These calculated values have been blurred a little, so none is exact

SiC (P63mc), Mo interstitial, q = +1, 4H, unpaired electrons: 1 by approximate r2SCAN → long-range migration barrier (within the (0 0 1) plane) 3.24 eV